Estimated by a model fitted to DFT

According to ML-predicted r2SCAN, Ru on interstitial sites carrying total charge +2 in Ge (Fd-3m) (diamond-cubic) has a long-range migration barrier of 0.87 eV.